Estimates for ideal, clean interfaces

hexagonal Mg(10-11) covered by cubic ThRh$_{3}$(100) by ML-predicted r2SCAN+rVV10 => work per unit area to separate the interface into two free surfaces 3.7 J m-2
tetragonal CuGaSe$_{2}$(101) covered by tetragonal CaGeN$_{2}$(110) by ML-predicted r2SCAN+rVV10 => work per unit area to separate the interface into two free surfaces 1 J m-2
tetragonal MoO$_{2}$(100) covered by orthorhombic TaNi$_{3}$(001) by ML-predicted r2SCAN+rVV10 => work per unit area to separate the interface into two free surfaces 1.96 J m-2
tetragonal MgSb2O6(001) on rhombohedral BaSnF6(10-10) by ML-predicted r2SCAN+rVV10 => work per unit area to separate the interface into two free surfaces 0.66 J m-2
monoclinic Al$_{2}$O$_{3}$(100) covered by cubic Cu$_{3}$TaSe$_{4}$(100) by ML-predicted r2SCAN+rVV10 => work per unit area to separate the interface into two free surfaces 0.53 J m-2
cubic Pb(100) covered by hexagonal Ti$_{2}$AlC(0001) by ML-predicted r2SCAN+rVV10 => work per unit area to separate the interface into two free surfaces 2.61 J m-2
orthorhombic BeSiN$_{2}$(010) covered by tetragonal W$_{5}$Si$_{3}$(100) by ML-predicted r2SCAN+rVV10 (remark: this method failed a lab check: work of separation) => work per unit area to separate the interface into two free surfaces 2.23 J m-2
orthorhombic ZnSiN$_{2}$(010) covered by orthorhombic Zr$_{3}$AlN(021) by ML-predicted r2SCAN+rVV10 (remark: this method failed a lab check: work of separation) => work per unit area to separate the interface into two free surfaces 3.07 J m-2
Pnma CoB(110) on F-43m CuI(100) by ML-predicted r2SCAN+rVV10 (remark: this method failed a lab check: work of separation) => work per unit area to separate the interface into two free surfaces 1.3 J m-2
hexagonal GaN(10-10) covered by cubic Rh(110) by ML-predicted r2SCAN+rVV10 (remark: this method failed a lab check: work of separation) => work per unit area to separate the interface into two free surfaces 2.54 J m-2
P63/mmc Os(10-11) on Fd-3m LiZn(111) by ML-predicted r2SCAN+rVV10 => work per unit area to separate the interface into two free surfaces 3.63 J m-2
P-6m2 NbN(10-11) on Cmcm ScGe(001) by ML-predicted r2SCAN+rVV10 => work per unit area to separate the interface into two free surfaces 2.55 J m-2
orthorhombic HfGe$_{2}$(010) covered by TiSi$_{2}$(111) [Fddd] by ML-predicted r2SCAN+rVV10 => work per unit area to separate the interface into two free surfaces 2.55 J m-2
orthorhombic Bi$_{2}$S$_{3}$(100) covered by orthorhombic ZrPtGe(100) by ML-predicted r2SCAN+rVV10 (remark: this method failed a lab check: work of separation) => work per unit area to separate the interface into two free surfaces 2.62 J m-2
K(110) coating on zabuyelite-type Li$_{2}$CO$_{3}$(001) by ML-predicted r2SCAN+rVV10 (remark: this method failed a lab check: a work of adhesion's change between two substrates) => reversible work per unit area to separate the interface into two free surfaces 0.5 J m-2
cubic Ir(100) covered by orthorhombic NiGe(001) by ML-predicted r2SCAN+rVV10 => work per unit area to separate the interface into two free surfaces 4.08 J m-2